According to ML-r2SCAN, BaLa6In6 (Immm) has a rms Fermi velocity of 2.7 ×10⁵ m/s.

At the ML-r2SCAN level, PdHf₂Sn₃ (P-6m2) shows a rms Fermi velocity of 4.5 ×10⁵ m/s.

At the ML-r2SCAN level, Y₄Sc₈Ge₃S₃N₆ (P4/mmm) shows a rms Fermi velocity of 4.7 ×10⁵ m/s.

At the ML-r2SCAN level, Al₃Zn₃Cr₂Ga₄P₄ (R3m) shows a rms Fermi velocity of 4.7 ×10⁵ m/s.

At the ML-r2SCAN level, BaTi₂Ga₂B (P4/mmm) shows a rms Fermi velocity of 3.2 ×10⁵ m/s.

According to ML-r2SCAN, ErCu₄Sb₂ (Cmmm) has a rms Fermi velocity of 7.8 ×10⁵ m/s.

According to ML-r2SCAN, Ba₂Au₄In₃As (P3m1) has a rms Fermi velocity of 5.3 ×10⁵ m/s.

According to ML-r2SCAN, ZrAuZn₄ (P6/mmm) has a rms Fermi velocity of 6.6 ×10⁵ m/s.

According to ML-r2SCAN, Zn₄Mg₃Rh (P4/mmm) has a rms Fermi velocity of 9 ×10⁵ m/s.

At the ML-r2SCAN level, Ba₃Ir₄Ga₄ (I-43m) shows a rms Fermi velocity of 2.9 ×10⁵ m/s.

At the ML-r2SCAN level, La₂YMg₂In₃ (P4/nmm) shows a rms Fermi velocity of 3.8 ×10⁵ m/s.

According to ML-r2SCAN, W₃MnPd₃ (Cmcm) has a rms Fermi velocity of 3.6 ×10⁵ m/s.

According to ML-r2SCAN, Ba₃Sr₂₁Ge₂₄As₁₆P₈ (P-62m) has a rms Fermi velocity of 5.6 ×10⁵ m/s.

At the ML-r2SCAN+rVV10 level, PbSn₂Se₃ (P-3m1) shows a rms Fermi velocity of 5.0 ×10⁵ m/s.

According to ML-r2SCAN, LaAl2Mg3Rh2Pt (Amm2) has a rms Fermi velocity of 4.6 ×10⁵ m/s.

At the ML-r2SCAN level, TaAgAl (P4/nmm) shows a rms Fermi velocity of 6.1 ×10⁵ m/s.

At the ML-r2SCAN level, La₄Pd₉Al₂₄ (P-1) shows a rms Fermi velocity of 5.2 ×10⁵ m/s.

At the ML-r2SCAN+rVV10 level, SrCaY₂P₄ (P2/m) shows a rms Fermi velocity of 4.0 ×10⁵ m/s.

At the ML-r2SCAN level, NaAg₅In₇ (P-1) shows a rms Fermi velocity of 9 ×10⁵ m/s.

According to ML-r2SCAN, Y₅InBi₃Rh₈ (C2/m) has a rms Fermi velocity of 3.9 ×10⁵ m/s.

At the ML-r2SCAN+rVV10 level, La₂₄Ge₃Au₈CO₄ (Pm) shows a rms Fermi velocity of 1.6 ×10⁵ m/s.

According to ML-r2SCAN, LiTb₄Ni (Cmc2₁) has a rms Fermi velocity of 2.0 ×10⁵ m/s.

According to ML-r2SCAN, V₃GeSb₂ (P6/mmm) has a rms Fermi velocity of 2.6 ×10⁵ m/s.

At the ML-r2SCAN level, ScMgAg (C2/m) shows a rms Fermi velocity of 4.4 ×10⁵ m/s.